These notes report only estimates from a machine-learned model of what the named methods would give, not calculations or measurements. Some random noise has been added.

Applied to Ru on Si's site next to interstitial Ni in 3C-SiC (F-43m), ML-predicted HSE gives the association energy for neutral pair from neutral constituents (isolated defects minus complex) as about 2.1 eV.
The ML-predicted r²SCAN value of the interface segregation energy for an extra titanium atom between lattice sites located at the Si (111)/VRh3 (relaxed from COD 1523066) boundary (remark: an idealized interface) is -2.7 eV.
Using ML-predicted r²SCAN, we find that the relaxed work of separation (cost per unit area of detaching the film, with the impurity on the more favourable face) for an overlayer of Sc (0001) on Si2N2O (110) with an amount of phosphorus equivalent to 1.10 ML at the buried interface (remark: not checked against measurements) is 1.0 J/m^2.
Evaluating the E_b (isolated defects minus complex) for neutral pair from neutral constituents for tungsten at the copper position adjacent to a boron interstitial in Cu2O (Pn-3m) with ML-predicted HSE gives 2.7 eV.
The ML-predicted HSE prediction for the pair binding energy (neutral pair from neutral constituents, > 0 is attractive) of the complex formed by a vanadium interstitial and a Te-for-P substitution in zinc blende GaP (F$\bar{4}$3m) is 0.10 eV.
For a system consisting of tin on a host lattice site at the NiSi (MnP type)/SiGe (001) interface (remark: an idealized interface), the ML-predicted r²SCAN interface segregation energy is -0.5 eV.
System: the platinum–chlorine complex (Pt_i–Cl_i) in ZnSe (zinc selenide); functional: ML-predicted HSE; binding energy (positive if they attract) (between neutral defects): 2.2 eV.
